At the ML-r2SCAN meta-GGA level, a-SiO₂ with an AuTi metal gate (remark: a learned potential made the glass; this method failed a lab check) shows a gate electrode EWF of 4.13 eV.
According to ML-r2SCAN with HSE06's shift, amorphous germanium-antimony-tellurium (31 at.% Ge, 5 at.% Sb and 64 at.% Te) (remark: a learned potential made the glass; this method failed a lab check) has an estimated Tauc gap of 0.46 eV.
According to ML-r2SCAN meta-GGA, CsRb₃Sn₃Te₉Ir₆ in C2/m has a bulk resistivity at room temperature of 135 μΩ·cm.
According to ML-r2SCAN+rVV10 with HSE06 band edges, the LiCoO₂(101̄4)/Mg₃P₂O₈(011) heterointerface, lattice match 2 has a valence band offset (LiCoO₂ relative to Mg₃P₂O₈) of 1.91 eV.
At the ML-HSE06 hybrid DFT level, the (121) surface of ScAlO3 in Pnma (from the bulk band edges) shows an ionization potential (IP) of 8.36 eV.
At the ML model of a dielectric-dependent hybrid with spin–orbit coupling level, KNbO₃/LaAlₓSc₁₋ₓO₃ (x = 0.25), (001) orientation, at the in-plane lattice constant of La₀.₅Y₀.₅AlO₃ (remark: this method failed a lab check) shows a conduction band offset (LaAl₀.₂₅Sc₀.₇₅O₃ relative to KNbO₃) of 3.45 eV.
At the ML model of a learned potential level, amorphous germanium-arsenic-selenium (26 at.% Ge, 4 at.% As and 70 at.% Se) shows a density (d) of 3.90 g/cm³.
At the ML-r2SCAN+rVV10 level, the (101) face of EuRh₂P₂ (europium rhodium phosphide) in I4/mmm shows a workfunction of 4.54 eV.
According to ML-r2SCAN+D3, amorphous tellurium-sulfur-fluorine (41 at.% Te, 8 at.% S and 51 at.% F) (remark: a learned potential made the glass) has a formation energy E_f of -0.89 eV atom⁻¹.
According to ML-r2SCAN+rVV10, the (100) surface of In2Ge2S7 in Fd-3m has an ionization potential (IP) of 6.22 eV.
At the ML-r2SCAN meta-GGA level, the interface between V₅Si₃ and ZnO(0001) shows an interfacial energy γ of 0.33 J/m2.
According to ML-r2SCAN+rVV10 with HSE06 band edges, N at the Sb position in BaSb₂F₁₂ (barium hexafluoroantimonate) in P1̄ (remark: further charges may be stable) has an ε(0/-) − E_v of 4.51 eV.
According to ML-r2SCAN meta-GGA, the Er-Au-Sc compound ErAuSc in P6₃mc has a Drude plasma energy ħΩ_p of 2.34 eV.
At the ML-r2SCAN meta-GGA level, the W-Ru-Pt compound WRu₂Pt in Amm2 shows an estimated VBM–CBM gap of 0.00 eV.
According to ML-r2SCAN+rVV10, amorphous germanium-sulfur (24 at.% Ge and 76 at.% S) (remark: a learned potential made the glass) has a ΔE_f of -0.18 eV atom⁻¹.
According to ML-r2SCAN meta-GGA, CaLaSi₄N₇ in P6₃mc has a hole eff. mass of 1.99 m_0.
At the ML-r2SCAN+U level, Mg30ZnSnO32 in P4/mmm shows an estimated VBM–CBM gap of 2.52 eV.
At the ML-r2SCAN meta-GGA level, amorphous titanium-silver-tellurium-sulfur (26 at.% Ti, 23 at.% Ag, 29 at.% Te and 22 at.% S) (remark: a learned potential made the glass) shows an ε(0) of 25.0.
At the ML-r2SCAN meta-GGA level, amorphous Mg₂₂.₅Si₁₈B₄.₅O₃₄.₁N₂₀.₉ (remark: a learned potential made the glass) shows an ε(0) of 8.6.
According to ML-r2SCAN+rVV10, amorphous Hf₁₆.₅Al₁₅.₄Zr₃.₉O₆₄.₁ (remark: a learned potential made the glass) has a ΔE_f of -3.53 eV atom⁻¹.
According to an ML model of the study of a defect (r2SCAN+rVV10, against HSE06's band edges), Ti at the Sn position in MgZnSn₂As₄ (magnesium zinc tin arsenide) in I4̄ (remark: further charges may be stable) has a defect formation energy at mid-gap under the most favorable growth conditions of 1.37 eV.
According to ML-r2SCAN+rVV10, AgMg(110) on LiF(110) (rock salt structure) (remark: this method failed a lab check) has a work of separation of 0.57 J/m2.
According to ML-r2SCAN+rVV10, amorphous Si75La13Pd7B5 oxide (remark: a learned potential made the glass) has a ΔE_f of -2.96 eV atom⁻¹.
At the ML-r2SCAN+rVV10 level, amorphous B61Mo28Li11 oxide (remark: a learned potential made the glass) shows a mass per unit volume of 3.14 g/cm³.
According to ML-r2SCAN with HSE06's shift, amorphous Si58Ti22La10Al10 oxide (remark: a learned potential made the glass; this method failed a lab check) has an estimated Tauc gap of 4.67 eV.
At the ML-r2SCAN+rVV10 level, LaSb₃P₅BrO₁₈ in P2₁/c shows a formation energy per atom of -2.27 eV atom⁻¹.
According to ML-r2SCAN meta-GGA, the interface between ErZn₁₂ and AlGaAs₂(001) has an interfacial energy γ of 0.60 J/m2.
According to ML-DD-RSH-CAM, O vacancy in Ba2CaB2TeH4O10 in C2/c (remark: further charges may be stable) has an ε(+/0) − E_v of 4.05 eV.
According to ML-r2SCAN meta-GGA, monocalcium aluminate-II has a Tr(κ_L)/3 of the isotopically pure material at 300 K (BTE, r2SCAN functional) of 2.66 W/(m K).
According to ML-DFT-LDA, the (110) face of Na-Au-Sn compound Na₃Au₂Sn in Fd3̄m has a workfunction of 2.98 eV.
According to ML-r2SCAN with HSE06 band edges, N at the Te position in Ba₂P₂TeO₉ in P1̄ (remark: further charges may be stable) has an ε(0/-) − E_v of 1.91 eV.
According to ML-r2SCAN+rVV10, a film of VN(100) on Sb₂Te₃(0001) (remark: this method failed a lab check) has a work of separation of 0.54 J/m2.